Machine-learning estimates, not calculations

Q: What does ML-predicted HSE06 give for In substituting for Hf paired with a Mn interstitial in monoclinic HfO2 (remark: shallow levels aren't counted)?
A: The +1/0 level, VBM-referenced is 3.05 eV.

Q: What does estimated r2SCAN give for Pd migration by the interstitial mechanism in ZrO2 [P21/c] (monoclinic, charge +1)?
A: The kinetic barrier to long-range diffusion is 2.77 eV.